Rough figures, taken from calculations and perturbed at random.

Density functional theory with approximate r2SCAN puts the conduction band offset (In0.5Ga0.5As less InP) for the In0.5Ga0.5As/InP(001) interface at -0.47 eV.
Within approximate PBE0, the transition level above valence band (0/-1) for C on N's site in beta-Si3N4 (P63/m) comes to 2.54 eV.
Modelling the Ir(Cd) alloy at 550 K with approximate r2SCAN, one finds that the segregation energy at the deepest site is -1.2 eV.
For F on O's site next to N on O's site in cubic Sc2O3 (Ia-3), the binding energy (positive if they attract) (between neutral defects) expected from approximate HSE06 is about 3.33 eV.
Next is Ga on Sb's site next to a vacancy of Sb in zinc-blende GaSb (F-43m) (remark: Ga_Sb–v_Sb(-3) can rearrange into a lower defect; the host may rearrange around Ga_Sb–v_Sb(-3); Ga_Sb–v_Sb can rearrange into a lower defect), where approximate HSE06 puts the metastable transition level below conduction band (-2/-3) at 0.29 eV.
Modelling the complex formed by B on the C site and P on the C site (B(C)–P(C)) in 4H-SiC (No. 186) with approximate r2SCAN, one finds that the lowest energy found relative to the nearest pair (charge 0, 4.36 Å apart) is 0.2 eV.
This section concerns the HfS2(0001)/hexagonal ZnS(10-10) [4H polytype] heterojunction, whose valence offset (film less substrate) in approximate r²SCAN+rVV10 with HSE06 band edges is -0.94 eV.
The short answer is that the approximate r2SCAN binding energy (positive if they attract) (Mg_In(-1) + Mg_In(-1) → Mg_In–Mg_In(-2)) for the complex formed by Mg on the In site and Mg on the In site (Mg(In)–Mg(In)) in bixbyite In2O3 is -0.63 eV.
The short answer is that the approximate r²SCAN+rVV10 with HSE06 band edges valence offset (film less substrate) for the KLaTe2(0001)/cubic C(111) heterojunction is 3.14 eV.
